Machine-learning estimates for possibly hypothetical materials (not calculations)

BaPbIn2Ge8N14 [P-4]
functional: ML-r²SCAN
r2SCAN electronic dielectric constant: 6.0

Gd₂Zn₃W₂O₁₂ [I4₁/acd]
functional: ML-r2SCAN, with HSE06's ε∞
static dielectric constant ε0: 24

Mg₃La/AlN(0001)
functional: ML-r²SCAN
interfacial energy σ: 1.4 J m-2

amorphous Zr2La2O7 on GaAs
functional: ML-r2SCAN with hybrid band edges
remark: a learned potential made the glass; this method failed a lab check
conduction-band offset (insulator minus the semiconductor): 1.9 eV

Nb [Im3̄m], single platinum impurity atom
functional: ML-r²SCAN
impurity solution energy relative to its pure element: -1.9 eV

Sm₂Pt₂In [P4/mbm], (001) facet
functional: ML-r²SCAN
work function φ: 3.0 eV

Na₂PtO₂ [I4/mmm]
functional: ML-r²SCAN
hole effective mass: 3 m_0

Sr₆Co₃RhSe₁₂ [R3̄]
functional: ML-r2SCAN+U
incompressibility: 45 GPa

CrRu₅ [Cm]
functional: ML-r²SCAN
ΔHf: 0.1 eV per atom

Rb₂ReBr₄Cl₂ [C2/m]
functional: ML-r2SCAN+rVV10
hole effective mass: 2.7 m_0

Te₀.₇₃Ba₀.₂₇OxNy glass (N/(N+O) = 0.22)
functional: ML-r2SCAN+rVV10
remark: a learned potential made the glass
mass density (ρ): 5.3 g/cm³

P63mc KSnAs(10-10) on F-43m GaSb(110)
functional: ML-r2SCAN+rVV10 with HSE06 band edges
valence-band offset (film minus the substrate): 0.3 eV

Y₃In₃Bi₂Rh₂ [C2/m]
functional: ML-PBEsol
predicted band gap: 0.0 eV

B₅O₈ [C2/m]
functional: ML-r2SCAN+U
hole effective mass: 5 m_0

BaSrDy4O8 [Pmc21]
functional: ML-r2SCAN and HSE06
static dielectric constant ε0: 20

amorphous Al94Sr6 oxynitride with 12% N
functional: ML-r²SCAN
remark: a learned potential made the glass
formation energy E_f: -2.9 eV per atom

crystalline ZrAlC₂ gate on a-Al₂O₃
functional: ML-r²SCAN
remark: a learned potential made the glass; this method failed a lab check
effective work function: 3.5 eV

Cs₂NaCoF₆ [Immm], fluorine vacancy hopping, ion charge: -1, path: the easiest
functional: ML-r2SCAN+U+rVV10 on a learned potential's paths
E_mig: 0.5 eV

junction between β-AlGaO₃ and β-Al₀.₂₅In₀.₂₅Ga₁.₅O₃, coherently strained to (2̄01)-oriented β-Al₁.₅Ga₀.₅O₃
functional: an ML model of a dielectric-dependent hybrid + SOC
remark: this method failed a lab check
conduction-band offset (second layer minus the first layer): -0.9 eV

YSbSi2N8Te6 [P3]
functional: ML-r²SCAN
r2SCAN electronic dielectric constant: 9

NiRuTaTe2 [P21/m]
functional: ML-r2SCAN+rVV10
shear modulus μ: 27 GPa

TaN(100) contact to WSi₂N₄ monolayer
functional: ML-r2SCAN+rVV10
work of separation without relaxation: 0.8 J m-2

CsMg₂InS₄ [I4̄2m], at 300 K
functional: ML-r²SCAN
lattice thermal conductivity κl in the absence of isotopic disorder: 3 W m-1 K-1

Zr₆ZnSn [Pm3̄]
functional: ML-r²SCAN
ΔHf: -0.3 eV per atom